Machine-learning estimates, not calculations

crystal; method; remark; work of separation per unit area [J m⁻²]
Cmcm YGe(010) on F-43m ScPdSb(110); ML-estimated r²SCAN+rVV10; this method failed a lab check: work of separation; 1.91
Nb3Pt(100) deposited on LuIr2(100); ML-estimated r²SCAN+rVV10; -; 5.34
TiB(001) deposited on Ba2Nb5O9(001); ML-estimated r²SCAN+rVV10; -; 3.5
Th(111) deposited on PdCoO2(0001); ML-estimated r²SCAN+rVV10; -; 5.64
Cu(111) deposited on NaErS2(10-14); ML-estimated r²SCAN+rVV10; this method failed a lab check: work of separation; 1.09
CrB(021) deposited on FeAl3Si2(110); ML-estimated r²SCAN+rVV10; -; 4.66